{"compound": "Ge56Se44 glass", "method": "ML-r2SCAN+rVV10", "remark": "a learned potential made the glass", "density [g/cm³]": 4.84}
{"compound": "LiMn2Sb2W2O13", "space_group": "P-1", "method": "ML-r2SCAN+U", "electron effective mass [m_e]": 2.11}
{"compound": "strontium mercury fluoride (SrHg2F8)", "space_group": "I422", "method": "ML-DFT-r2SCAN", "remark": "without LO-TO splitting", "highest zone-center phonon [cm-1]": 507}
{"compound": "Ga5Y2La8Ge10B4", "space_group": "C2/m", "method": "ML-DFT-r2SCAN", "estimated band gap [eV]": 0.00}
{"compound": "In0.3125Al0.4375Ga0.25N/AlN heterojunction (substrate: GaN(0001))", "method": "ML-HSE06+SOC", "remark": "this method failed a lab check", "hole barrier from the first layer into the second [eV]": 0.62}
{"compound": "Al0.43Si0.4Ta0.17O1.552N0.212 glass", "method": "ML-DFT-r2SCAN", "remark": "a learned potential made the glass", "estimated gap with tail states [eV]": 3.18}
{"compound": "Al2MnSe2S2", "space_group": "C2", "method": "ML-DFT-r2SCAN", "estimated band gap [eV]": 2.69}
{"compound": "monolayer TiS3 on Au(111)", "method": "ML-r2SCAN+rVV10 with HSE06 band edges", "remark": "this method failed a lab check", "electron barrier [eV]": 0.28}